Estimates from a network trained on simulations for possibly hypothetical materials (not calculations):

[ML-HSE06 + SOC] interface of InxGa1−xP (x = 0.625) with In0.0625Ga0.9375As0.4375P0.5625, strained to In0.25Ga0.75P (001) (remark: this method failed a lab check): valence band offset ΔE_v (positive if lower in In0.0625Ga0.9375As0.4375P0.5625) = -0.10 eV
[ML-HSE06 + SOC] In0.5Ga0.5P/Zn0.875Mg0.125Se on GaAs(001) (remark: this method failed a lab check): valence band offset ΔE_v (positive if lower in Zn0.875Mg0.125Se) = 0.50 eV
[ML-HSE06 + SOC] Si0.6875Ge0.3125/Si0.5625Ge0.4375 on GaAs(110) (remark: this method failed a lab check): valence band offset ΔE_v (positive if lower in Si0.5625Ge0.4375) = -0.06 eV
[ML-HSE06 + SOC] interface of GaP with In0.125Al0.125Ga0.75As0.8125Sb0.1875, strained to GaAs (001) (remark: this method failed a lab check): valence band offset ΔE_v (positive if lower in In0.125Al0.125Ga0.75As0.8125Sb0.1875) = -0.57 eV
[ML-HSE06 + SOC] Si0.6875Ge0.3125/ZnSe on InP(110) (remark: this method failed a lab check): valence band offset ΔE_v (positive if lower in ZnSe) = 1.06 eV
[ML-HSE06 + SOC] In0.25Al0.3125Ga0.4375N/In0.3125Al0.1875Ga0.5N on GaN(0001) (remark: this method failed a lab check): valence band offset ΔE_v (positive if lower in In0.3125Al0.1875Ga0.5N) = -0.15 eV
[ML-HSE06 + SOC] interface of In0.125Ga0.875As0.6875P0.3125 with InxGa1−xP (x = 0.5), strained to AlP (110) (remark: this method failed a lab check): valence band offset ΔE_v (positive if lower in In0.5Ga0.5P) = 0.37 eV
[ML-HSE06 + SOC] interface of InxGa1−xSb (x = 0.1875) with Al0.375Ga0.625As0.1875Sb0.8125, strained to AlAs0.4375Sb0.5625 (001) (remark: this method failed a lab check): valence band offset ΔE_v (positive if lower in Al0.375Ga0.625As0.1875Sb0.8125) = 0.39 eV